Estimated by a model fitted to DFT

* wurtzite GaN (P63mc), Ti-on-Ga substitution immediately neighbouring Si substituting for Ga: ML-estimated HSE06 (remark: shallow levels aren't counted) +2/+1 level relative to the VBM 2.35 eV
* rutile GeO2, Sb interstitial carrying total charge +5: ML-predicted r2SCAN kinetic barrier to long-range diffusion 2.1 eV
* β-Ga2O3, Si_Ga-Te_O pair: ML-HSE06 binding energy for E_F pinned at the host's own trapped hole's level -1.31 eV
* theta-Al2O3 (C2/m), single Mg atom replacing Al adjacent to a single Ge atom replacing Al: ML-HSE06 (remark: shallow levels aren't counted) transition level for 0/-2 relative to the VBM 5.67 eV
* CdTe (F-43m), migration of interstitial selenium, zinc-blende, charge -2: estimated HSE06 migration barrier 1.08 eV
* baddeleyite-type HfO2, first-neighbour pair formed by Na at a site normally held by Hf and a single Li atom replacing Hf: surrogate HSE06 (remark: shallow levels aren't counted) thermodynamic 0/-1 level above the valence band 0.94 eV
* 4H-SiC (P63mc), first-neighbour pair formed by Pt substituting for C and a vacancy left by a missing Si atom: estimated HSE06 (remark: shallow levels aren't counted) energy of the -1/-2 transition above the valence band top 2.39 eV
* diamond-cubic Ge, nearest-neighbour pair of the N interstitial and Ta on the Ge sublattice: estimated HSE06 charge-neutral pair binding energy 1.28 eV
* β-Si3N4, N vacancy adjacent to the N monovacancy: ML-HSE06 (remark: shallow levels aren't counted) thermodynamic -2/-3 level above the valence band 5.35 eV
* α-quartz SiO2, one P atom in place of a host O atom directly beside the N_O substitutional defect: ML-estimated HSE06 (remark: shallow levels aren't counted) transition level above valence band (+2/+1) 1.72 eV
* HfZrO4 (Pc), nearest-neighbour pair of a single Y atom replacing Zr and the Sc-on-Hf substitution, an ordered alloy: estimated HSE06 (remark: shallow levels aren't counted) charge transition level (0/-2) below the conduction band minimum 4.43 eV
* 2H-AlN, substitutional O on the N sublattice next to substitutional P on the Al sublattice: ML-estimated HSE06 pair binding energy at total charge -1 2.63 eV
* silicon, Cu interstitial immediately neighbouring the Ni interstitial: ML-HSE06 reaction energy gain for Cu_i(+1) + Ni_i(0) → Cu_i–Ni_i(+1) 0.12 eV
* zinc-blende GaP, nearest-neighbour configuration of interstitial Ga and Lu on the Ga sublattice: estimated HSE06 (remark: shallow levels aren't counted) thermodynamic +1/-1 level above the valence band 2.07 eV
* ZnTe (F-43m), C_Te-V_Te pair in the -2 charge state, zinc-blende: ML-predicted HSE06 migration enthalpy 2.18 eV
* bixbyite Y2O3, B on the Y sublattice and a single Hf atom replacing Y side by side: surrogate HSE06 (remark: shallow levels aren't counted) thermodynamic +3/+2 level above the valence band 0.38 eV
* zinc-blende ZnS, interstitial Ge in the 0 charge state: ML-estimated HSE06 kinetic barrier to long-range diffusion 0.73 eV
* zircon, ZrSiO4, F on the O site paired with a Ga atom occupying a Zr site: surrogate HSE06 binding energy, neutral complex from neutral partners 5.93 eV
* wurtzite BeO, interstitial vanadium diffusion, q=+2: ML-predicted HSE06 migration barrier 1.97 eV
* TaC (Fm-3m), K migration by the vacancy mechanism, rock-salt, on C's site, paired with a vacancy of C: surrogate r2SCAN migration enthalpy 4.21 eV
* cuprite Cu2O, Fe on Cu's site next to In on Cu's site: ML-HSE06 binding energy with pair and constituents neutral 0.14 eV
* C (Fd-3m), S occupying one C site and the N_i defect on neighbouring sites: ML-HSE06 neutral-state association energy 3.67 eV
* NiSi, H_Ni with a neighbouring V_Ni, orthorhombic: surrogate r2SCAN long-range migration barrier 1.46 eV
* cassiterite (tin dioxide), vanadium interstitial next to a beryllium substitutional on tin: surrogate hybrid DFT (HSE06) pairing energy (isolated defects minus complex) for neutral defects 6.17 eV
* rutile TiO2 (P42/mnm), Li_Ti-Mg_Ti pair: ML-predicted HSE06 binding energy (attraction positive) for Li_Ti(-3) + Mg_Ti(-2) → Li_Ti–Mg_Ti(-5) -0.43 eV
* crystalline InGaZnO4, with Ga and Zn ordered in rows, B on Ga's site next to Be on In's site: ML-estimated HSE06 (remark: shallow levels aren't counted) thermodynamic 0/-1 level above the valence band 0.97 eV
* tungstenite (WS2) (P63/mmc), nearest-neighbour configuration of substitutional Re on the W site and Nb substituting for W: estimated HSE06 binding energy (positive if they attract) (Fermi level at the valence band's top) 0.43 eV
* cubic Sc2O3 (Ia-3), complex of the N-on-O substitution and a single Y atom replacing Sc at nearest-neighbour separation: ML-predicted HSE06 (remark: shallow levels aren't counted) energy of the +2/+1 transition below the conduction band bottom 3.86 eV
* BAs (F-43m), zirconium migration by the interstitial mechanism, zinc-blende, charge 0: ML-predicted r2SCAN migration barrier 2.67 eV
* ZnSe, +2 state of Ge(i), zinc-blende: estimated r2SCAN migration barrier 0.75 eV
* tetragonal SrTiO3 (I4/mcm), vacancy on the O sublattice next to the Ni-on-Ti substitution: ML-HSE06 energy lowering upon pairing, Ni_Ti(-2) + v_O(+2) → Ni_Ti–v_O(0) 0.51 eV
* ZrO2, C(i)(0), monoclinic: surrogate HSE06 migration enthalpy 2 eV